Estimated by a model fitted to DFT

crystal  functional  remark  W_sep [J m-2]
SnSe(100) (Pnma) covered by hexagonal NbN(10-11)  ML-r2SCAN+rVV10  this method failed a lab check: work of separation  2
RuO2(110) covered by VTc(110)  ML-r2SCAN+rVV10  -  4.4